At the ML-HSE06 level, an oxygen vacancy in trigonal O8PdTa3 in P3m1 (remark: further charges may be stable) shows an ε(0/-) − Ev of 1.04 eV.

According to ML-HSE06, I on Se's site in Nb2Se9 in P-1 (remark: further charges may be stable) has an ε(0/-) − Ev of 0.64 eV.

According to ML-HSE06, a lanthanum substitutional on germanium in tetragonal ordered CaMgGe0.5Si0.5 in P4mm (remark: further charges may be stable) has an ε(0/-) − Ev of 0.28 eV.

According to ML-r2SCAN with HSE06 band edges, an aluminum substitutional on germanium in orthorhombic GeMg2O4 in Pnma (remark: further charges may be stable) has an ε(0/-) − Ev of 2.00 eV.

According to ML-r2SCAN with HSE06 band edges, an iodine substitutional on oxygen in trigonal MoO3Si in P-31m (remark: further charges may be stable) has an ε(0/-) − Ev of 3.16 eV.

According to ML-HSE06, a gallium substitutional on aluminum in orthorhombic ordered In0.2Al0.8Sb in Imm2 (remark: further charges may be stable) has an ε(0/-) − Ev of 1.59 eV.

According to ML-DD-RSH-CAM, an oxygen vacancy in monoclinic KMoNaO4 in Cc (remark: further charges may be stable) has an ε(0/-) − Ev of 7.95 eV.

According to ML-r2SCAN+rVV10 with HSE06 band edges, interstitial H in PtN2S2 in C2/m (remark: further charges may be stable) has an ε(0/-) − Ev of 2.09 eV.